Surrogate-model predictions

[estimated r²SCAN+rVV10] Nb₃Ge (111) [Pm3̄n]/WTe₂ (001) [Pmn2₁] interface: work of separation = 1.72 J/m²